A fitted model's guesses:

With ML-r²SCAN+rVV10 with HSE06 band edges, we obtain for the point defect Cu_i in emplectite BiCuS2 (remark: further charges may be stable) a transition level above valence band (+1/0) of 1.27 eV. With ML-r2SCAN, we obtain for Pt3Pb on c-BN(001) an interface energy of 4.24 J/m². With ML-r²SCAN+rVV10, we obtain for ML α-In2Se3 (octahedral In down) on a WSi2(110) electrode a unrelaxed work of separation of 1.44 J/m². Calculations on Mg2TaN3 (Cmcm) (at 300 K) with ML-r2SCAN yield an isotopically pure lattice thermal conductivity of 26.8 W/(m K). With ML-r²SCAN+rVV10 with HSE06 band edges, we obtain for ML GaS on a MoSi2(110) electrode (remark: this method failed a lab check) an electron barrier of 0.54 eV. With ML-r²SCAN+U, we obtain for Sn13Al4Sb2Si2O28 (C2/m) a bulk modulus of 40.3 GPa. With ML-r2SCAN, we obtain for the Mg impurity in Ni at T = 450 K a free energy of segregation to grain boundaries of -0.59 eV. Calculations on amorphous silicon-arsenic-antimony-selenium (5 at.% Si, 11 at.% As, 7 at.% Sb and 77 at.% Se) with ML-r²SCAN+D3 (remark: a learned potential made the glass) yield a formation energy of -0.05 eV/atom. Calculations on CaCd3Cl8 (R-3m) with ML-r²SCAN+rVV10 yield a mean electron mass of 0.42 electron masses. Calculations on crystalline Ni3Cd in contact with a-Al2O3 with ML-r2SCAN (remark: a learned potential made the glass) yield a unrelaxed work of separation of 1.04 J/m². With ML-r2SCAN, we obtain for ScFeB4 (Pbam) a shear modulus of 202 GPa. With ML-PBEsol, we obtain for Ti2MoN4 (C2) a resistivity at 300 K of 75 μΩ cm. Calculations on Pb2SiO6 (110) (C2/c) (from the bulk band edges) with ML-r2SCAN yield an ionization potential of 7.31 eV. Calculations on corundum-type Al2O3(11−20) covered by Al3Sc(111) with ML-r²SCAN+rVV10 with HSE06 band edges yield an electron barrier of 2.88 eV. Calculations on the (001) surface of Mg4Ni2TcO8 (Pmmn) with ML-r²SCAN+U+rVV10 yield an ionization potential of 4.55 eV. With ML-r²SCAN+rVV10, we obtain for Ta3Nb2V15O50 (C2/c) an estimated band gap of 2.06 eV.